Neural-network predictions for possibly hypothetical materials (not calculations)

Q: What does ML-r2SCAN meta-GGA give for ZnPt4Ca5 in P4/mmm, No. 123?
A: The speed of longitudinal sound waves is 3.7 km s⁻¹.

Task: estimate the ML-r2SCAN+rVV10 result for Sc5GeSb2 in I4/mmm, No. 139.
Answer: speed of longitudinal sound waves 5.2 km s⁻¹

Q: What does ML-r2SCAN meta-GGA give for AlAu5Cu4 in P4/mmm, No. 123?
A: The speed of longitudinal sound waves is 3.6 km s⁻¹.

Task: estimate the ML-r2SCAN meta-GGA result for Nb11CrN6 in Cm, No. 8.
Answer: speed of longitudinal sound waves 7.2 km s⁻¹

Q: What does ML-r2SCAN meta-GGA give for Sn2Ni4In10Y5La11 in P3m1, No. 156?
A: The speed of longitudinal sound waves is 3.7 km s⁻¹.

Task: estimate the ML-r2SCAN meta-GGA result for GeAu2Os6 in Immm, No. 71.
Answer: speed of longitudinal sound waves 4.6 km s⁻¹

Q: What does ML-r2SCAN meta-GGA give for SnRbP2S7 in C2, No. 5?
A: The speed of longitudinal sound waves is 3.3 km s⁻¹.

Q: What does ML-r2SCAN meta-GGA give for Nb5S8 in P63/mmc?
A: The speed of longitudinal sound waves is 5.9 km s⁻¹.

Task: estimate the ML-r2SCAN meta-GGA result for Ga6PdRhBa2 in R-3m, No. 166.
Answer: speed of longitudinal sound waves 4.2 km s⁻¹

Q: What does ML-r2SCAN meta-GGA give for Rh15Pt3Mo4Nb2 in Cm, No. 8?
A: The speed of longitudinal sound waves is 6.0 km s⁻¹.

Task: estimate the ML-r2SCAN+U result for CaNiCoF6 in P-31c.
Answer: speed of longitudinal sound waves 5.8 km s⁻¹

Task: estimate the ML-r2SCAN meta-GGA result for V2CdLiKO7 in Pmc21, No. 26.
Answer: speed of longitudinal sound waves 4.6 km s⁻¹

Q: What does ML-r2SCAN meta-GGA give for CaTlAgS3 in P-4m2?
A: The speed of longitudinal sound waves is 3.6 km s⁻¹.

Task: estimate the ML-r2SCAN meta-GGA result for V4Cr2Ge3C3 in Im-3m.
Answer: speed of longitudinal sound waves 7.0 km s⁻¹

Task: estimate the ML-r2SCAN meta-GGA result for CuCo3La3Si2Ge4 in P1, No. 1.
Answer: speed of longitudinal sound waves 5.1 km s⁻¹

Q: What does ML-r2SCAN meta-GGA give for KNaCo2H6 in Cm?
A: The speed of longitudinal sound waves is 4.8 km s⁻¹.